Surrogate-model predictions

Crystal, Space group, Case, Method, Result
wurtzite AlN, -, P-on-Al substitution adjacent to Zn on the Al sublattice, ML-HSE06, binding energy (positive if they attract) (P_Al(-2) + Zn_Al(-1) → P_Al–Zn_Al(-3)) -0.63 eV
HfO2, Pca21, single As atom replacing O adjacent to Si substituting for Hf, ML-predicted HSE06, binding energy (positive if they attract) (between neutral defects) 1.77 eV
hexagonal La2O3, -, nearest-neighbor pair of a Co_i interstitial and substitutional N on the O sublattice, estimated HSE06, fixed-charge binding energy (q = 0) 0.53 eV
InGaZnO4, P2/m, "substitutional La on the Ga site next to a single Sr atom replacing Ga, an ordered alloy", ML-estimated HSE06, binding energy of the -1 complex 0.13 eV
bulk 2H-MoS2, -, extra S atom between lattice sites and one Ni atom in an interstitial position on neighbouring sites, ML-HSE06, "energy lowering upon pairing, Ni_i(0) + S_i(0) + e⁻ → Ni_i–S_i(-1) 0.67 eV"
fluorite CaF2, -, C on the F sublattice next to the C_F substitutional defect, surrogate HSE06, neutral-state association energy 5.19 eV
β-Ga2O3, -, Be-on-Ga substitution directly beside an interstitial Cr atom, ML-HSE06, binding energy (positive if they attract) (Be_Ga(-1) + Cr_i(+3) → Be_Ga–Cr_i(+2)) 2.25 eV
wurtzite ZnO, P63mc, "Ge on Zn's site next to interstitial vanadium (V, which isn't a vacancy)", ML-estimated HSE06 hybrid DFT, "binding energy (Fermi energy at the conduction band edge, isolated defects minus complex) 0.79 eV"